cadmium orthogermanate [#55], neutral O vacancy defect (Vac_O), in the oxygen-rich limit by ML-r2SCAN → defect formation energy 3.45 eV
Na2Rh2SnO6 [C2/m] by ML-HSE06 → estimated band gap 3.60 eV
SrY2S4 [Pnma], Cl on S's site by ML-r2SCAN with HSE06 band edges (remark: further charges may be stable) → ε(+1/0) − Ev 2.66 eV
TiN(001) on LaScO3(010) (orthorhombic perovskite structure) by ML-r2SCAN+rVV10 with HSE06 band edges → n-type Schottky barrier height 2.09 eV
Y2ScIn2(311) surface [#127] by ML-RPBE → energy of carbon adsorption with the revised Perdew–Burke–Ernzerhof (RPBE) functional 1.14 eV
Ru3Ca/a-ZrO2 interface, with 7 interfacial O atoms per nm² by ML-r2SCAN (remark: a learned potential made the glass; this method failed a lab check) → effective gate work function φm,eff 3.83 eV
SrAlSnN3 [Cc], temperature: 300 by ML-r2SCAN → direction-averaged phonon thermal conductivity of the isotopically pure crystal at 300 K from the Boltzmann transport equation with r2SCAN 12.1 W m-1 K-1
monolayer phosphorene on Zn(10-10) by ML-r2SCAN+rVV10 → unrelaxed separation energy per unit area 0.51 J m⁻²
amorphous Y2O3–Ta2O5–ZrO2 (42.2 mol% Y2O3, 41.3 mol% Ta2O5, 16.5 mol% ZrO2) by ML-r2SCAN+rVV10 (remark: a learned potential made the glass) → elastic modulus 110 GPa
Sr2NpO5(OH) [#1], (001) surface by ML-r2SCAN → E_surf 0.53 J m⁻²
amorphous GeO2–TiO2–Sc2O3 (86 mol% GeO2, 10.4 mol% TiO2, 3.6 mol% Sc2O3) by ML-r2SCAN (remark: a learned potential made the glass) → estimated bandgap with tail states 3.64 eV
BaSr2Al4Ga2Si6 [Pmm2] by ML-r2SCAN → average linear thermal expansion coefficient at 300 K 12.4 ppm/K
RbInHf2O6 [#10] by ML-r2SCAN0 (remark: without LO-TO splitting) → top zone-centre optical mode 766 1/cm
La21Mg14Fe5Pt22 [#166], neutral La vacancy defect (Vac_La), in the lanthanum-rich limit by ML-r2SCAN → defect formation energy 2.32 eV
sodium aluminate [#122] by ML-r2SCAN+rVV10 → elastic shear modulus 42.4 GPa
MnZn6GaCu3Ni17 [#2] by ML-r2SCAN → enthalpy of formation -0.13 eV per atom
SrGaAlS4 [#125], Sm-on-Sr substitution (Sm_Sr) by ML-r2SCAN with HSE06 band edges (remark: further charges may be stable; 4f levels left out) → ε(+1/0) − Ev 3.27 eV
Mg8Fe(0001) surface [#148] by ML-r2SCAN+rVV10 → E_surf 0.78 J m⁻²
carbon [#194], single nickel impurity atom by ML-r2SCAN+rVV10 → solution enthalpy referenced to the pure solute element 5.54 eV
NaEuPSe4 [#11] by ML-HSE06 → estimated band gap 1.40 eV
tetragonal Ba2OTe(001) contacted by tetragonal CoSn2(110) by ML-r2SCAN+rVV10 with HSE06 band edges (remark: this method failed a lab check) → n-type Schottky barrier height 0.96 eV
C14H14Sn(100) surface [#2] by ML-r2SCAN+rVV10 → ionisation energy 4.93 eV
Ba3SrLu4 [#152] by ML-r2SCAN → plasma energy 1.36 eV
tetragonal MgF2(110) contacted by delafossite PtCoO2(0001) by ML-r2SCAN+rVV10 with HSE06 band edges (remark: this method failed a lab check) → n-type Schottky barrier height 3.27 eV
amorphous Si0.88Ca0.12O0.96N0.61 by ML-r2SCAN+rVV10 (remark: a learned potential made the glass) → density ρ 2.69 g cm⁻³
amorphous Si0.92Al0.08O1.43N0.36 by ML-r2SCAN (remark: a learned potential made the glass) → estimated bandgap with tail states 4.08 eV
BaSn4(AsO4)6 [R-3], (01-12) surface, from the bulk band edges by ML-r2SCAN → ionisation energy 8.61 eV
As3SbS6 [P21/m], As and Sb on each other's sites, charge: 0 by ML-r2SCAN+rVV10 → formation energy of a close antisite pair 0.01 eV
film of tetragonal ZnGeAs2(100) on orthorhombic AuSn4(010) by ML-r2SCAN+rVV10 (remark: this method failed a lab check) → interface separation energy 0.99 J m⁻²
Li2Ti2Be4Tc2B4O19 [#2], Li vacancy migration, ion charge: 2, path: the easiest by ML-r2SCAN on a learned potential's paths → barrier height for migration 1.31 eV
amorphous Si72N22C6 (mass density 2.203 g cm⁻³) by ML-r2SCAN+rVV10 (remark: a learned potential made the glass) → elastic modulus 119 GPa
Cs2LiClF8 [#71] by ML-r2SCAN → estimated band gap 3.21 eV